Compound & Space group & Method & Result \\
\hline
P63/mmc Nb4AlC3(0001) on I4/m Nb5Se4(110) & - & ML-r2SCAN+rVV10 & shortest nearest-neighbour distance across the interface 2.6 Å \\
ZnLi₂GeO₄ & Pmn2₁ & ML-DFT-r2SCAN & electron polaron coupling constant α 1.5 \\
Ti₂Ga₄Si₅Ni₃Pd₂ & P1 & ML-DFT-r2SCAN & smallest intraband plasma frequency 1.8 eV \\
Zn₄Ge₁₀IrO₆ & P3₁21 & ML-DFT-r2SCAN & DOS(EF) 0.11 per eV per atom \\